SnTe2 (I213), interstitial H / an ML model of the study of a defect (r²SCAN+rVV10, against HSE06's band edges) (remark: further charges may be stable) / defect formation energy E_f (EF at midgap, most favorable chemical potentials) 1.25 eV
CaFe2O4-type O₄SrY₂, point defect Pr_Y, at the chemical potential limit most favorable to the defect / ML-r²SCAN with HSE06 band edges (remark: further charges may be stable) / energy of defect formation with the Fermi level at the gap centre 0.24 eV
LiO₈Ta₃ (C2/c), point defect Mn_Ta, at the chemical potential limit most favorable to the defect / ML-r²SCAN with HSE06 band edges (remark: further charges may be stable) / energy of defect formation with the Fermi level at the gap centre 0.79 eV
BaO₃Zn₂ (Immm), point defect Cl_O, at the chemical potential limit most favorable to the defect / ML-r²SCAN with HSE06 band edges (remark: further charges may be stable) / energy of defect formation with the Fermi level at the gap centre 1.79 eV
In2WO6 (P42/mnm), In on W's site, in the growth that favours it most / ML-r²SCAN with HSE06 band edges (remark: further charges may be stable) / energy of defect formation with the Fermi level at the gap centre 4.87 eV
CdTe (P6₃mc), point defect Hgᵢ / an ML model of the study of a defect (r²SCAN, against HSE06's band edges) (remark: further charges may be stable) / defect formation energy E_f (EF at midgap, most favorable chemical potentials) 1.49 eV
O₈Ti₃Zn₂ (P4₃32), point defect Nb_Ti / an ML model of the study of a defect (r²SCAN, against HSE06's band edges) (remark: further charges may be stable) / defect formation energy E_f (EF at midgap, most favorable chemical potentials) -0.67 eV
AlAs₂Sb (R3m), point defect Asᵢ, at the chemical potential limit most favorable to the defect / ML-r²SCAN+rVV10 with HSE06 band edges (remark: further charges may be stable) / energy of defect formation with the Fermi level at the gap centre 1.79 eV
Cl₂Cs₂K₂PdTe₂ (Pbam), point defect Hᵢ / an ML model of the study of a defect (r²SCAN+rVV10, against HSE06's band edges, with one trapped carrier's self-interaction removed) (remark: further charges may be stable) / defect formation energy E_f (EF at midgap, most favorable chemical potentials) 1.82 eV
Bi₄CrO₁₂W (C2), point defect Oᵢ / an ML model of the study of a defect (r²SCAN, against HSE06's band edges) (remark: further charges may be stable) / defect formation energy E_f (EF at midgap, most favorable chemical potentials) 1.88 eV
MgGeAs2 (I-42d), Sn on Ge's site / an ML model of the study of a defect (r²SCAN, against HSE06's band edges, with one trapped carrier's self-interaction removed) (remark: further charges may be stable) / defect formation energy E_f (EF at midgap, most favorable chemical potentials) 0.07 eV
ordered Sr₀.₅Ca₀.₅O (I4₁/amd), point defect Ho_Sr, at the chemical potential limit most favorable to the defect / ML-r²SCAN with HSE06 band edges (remark: further charges may be stable) / energy of defect formation with the Fermi level at the gap centre -1.51 eV
CaSc₂Se₄ (Cmcm), point defect Ca_Se, at the chemical potential limit most favorable to the defect / ML-r²SCAN with HSE06 band edges (remark: further charges may be stable) / energy of defect formation with the Fermi level at the gap centre 1.63 eV
ZrNiSn (F-43m), Ga on Sn's site, in the growth that favours it most / ML-r²SCAN with HSE06 band edges (remark: further charges may be stable) / energy of defect formation with the Fermi level at the gap centre 0.46 eV
Bi₄Cu₃La₃ (I4̄3d), point defect Mg_Cu, at the chemical potential limit most favorable to the defect / ML-r²SCAN+rVV10 with HSE06 band edges (remark: further charges may be stable) / energy of defect formation with the Fermi level at the gap centre 1.25 eV
BiGaMgS₄ (Imma), point defect Hᵢ / an ML model of the study of a defect (r²SCAN, against HSE06's band edges) (remark: further charges may be stable) / defect formation energy E_f (EF at midgap, most favorable chemical potentials) 0.72 eV
Al₆Lu₁₇MoO₃₆ (P1), point defect V_O, at the chemical potential limit most favorable to the defect / ML-r²SCAN with HSE06 band edges (remark: further charges may be stable) / energy of defect formation with the Fermi level at the gap centre 2.53 eV
DyRbS₂ (R3̄m), point defect Mg_Dy, at the chemical potential limit most favorable to the defect / ML-r²SCAN+rVV10 with HSE06 band edges (remark: further charges may be stable) / energy of defect formation with the Fermi level at the gap centre 0.26 eV
CaO₆SrUZn (P1̄), point defect V_Zn, at the chemical potential limit most favorable to the defect / ML-r²SCAN with HSE06 band edges (remark: further charges may be stable) / energy of defect formation with the Fermi level at the gap centre 2.00 eV
O₄ScTa (P2/c), vanadium dopant on a Ta site, at the chemical potential limit most favorable to the defect / ML-r²SCAN with HSE06 band edges (remark: further charges may be stable) / energy of defect formation with the Fermi level at the gap centre 0.64 eV
AsCd₂Ge₂P₃ (C2), point defect Hᵢ / an ML model of the study of a defect (r²SCAN, against HSE06's band edges) (remark: further charges may be stable) / defect formation energy E_f (EF at midgap, most favorable chemical potentials) 1.34 eV
Be2Ge2As3P (C2), Ga on Ge's site, in the growth that favours it most / ML-r²SCAN with HSE06 band edges (remark: further charges may be stable) / energy of defect formation with the Fermi level at the gap centre -0.05 eV
F₆RbScZn (R3̄m), point defect Al_Zn, at the chemical potential limit most favorable to the defect / ML-r²SCAN with HSE06 band edges (remark: further charges may be stable) / energy of defect formation with the Fermi level at the gap centre -0.85 eV
Zr2TiO6 (Pc), Zr on Ti's site, in the growth that favours it most / ML-r²SCAN with HSE06 band edges (remark: further charges may be stable) / energy of defect formation with the Fermi level at the gap centre 0.18 eV
Ga₃O₁₄SbSi₂Sr₃ (P321), point defect Liᵢ / an ML model of the study of a defect (r²SCAN, against HSE06's band edges, with one trapped carrier's self-interaction removed) (remark: further charges may be stable) / defect formation energy E_f (EF at midgap, most favorable chemical potentials) 0.38 eV
Cd2ZnTe3 (Cc), Co on Zn's site, in the growth that favours it most / ML-r²SCAN+rVV10 with HSE06 band edges (remark: further charges may be stable) / energy of defect formation with the Fermi level at the gap centre 0.34 eV
M-O₄TaYb, point defect Ca_Yb / an ML model of the study of a defect (r²SCAN, against HSE06's band edges) (remark: further charges may be stable) / defect formation energy E_f (EF at midgap, most favorable chemical potentials) 0.48 eV
BO₄V (P1̄), point defect Hᵢ, at the chemical potential limit most favorable to the defect / ML-r²SCAN with HSE06 band edges (remark: further charges may be stable) / energy of defect formation with the Fermi level at the gap centre 0.02 eV
AlGaS₅Sr₂ (Cmc2₁), point defect V_Ga, at the chemical potential limit most favorable to the defect / ML-r²SCAN with HSE06 band edges (remark: further charges may be stable) / energy of defect formation with the Fermi level at the gap centre 1.25 eV
HfS₂ (P3̄m1), point defect Nb_Hf, at the chemical potential limit most favorable to the defect / ML-r²SCAN+rVV10 with HSE06 band edges (remark: further charges may be stable) / energy of defect formation with the Fermi level at the gap centre 0.68 eV
SeTe₂Zn₃ (Cc), point defect Al_Zn, at the chemical potential limit most favorable to the defect / ML-r²SCAN+rVV10 with HSE06 band edges (remark: further charges may be stable) / energy of defect formation with the Fermi level at the gap centre 0.26 eV
RbLiSe4 (P212121), N on Se's site, in the growth that favours it most / ML-r²SCAN+rVV10 with HSE06 band edges (remark: further charges may be stable) / energy of defect formation with the Fermi level at the gap centre 3.26 eV